Surrogate-model predictions

ferroelectric orthorhombic hafnia, (H_i–B_Hf) defect complex by surrogate HSE (remark: shallow levels aren't counted) → transition level above valence band (+1/0) 0.81 eV
m-zirconium dioxide, (Sn_Zr–B_Zr) defect complex by ML-predicted HSE (remark: shallow levels aren't counted) → transition level above valence band (0/-1) 1.04 eV
4H-silicon carbide (P63mc, #186), (Ga_Si–Fe_C) defect complex by surrogate HSE (remark: shallow levels aren't counted) → transition level above valence band (0/-1) 2.08 eV
sapphire (aluminum oxide), (P_O–Ge_Al) defect complex by surrogate HSE (remark: shallow levels aren't counted) → transition level above valence band (0/-2) 6.22 eV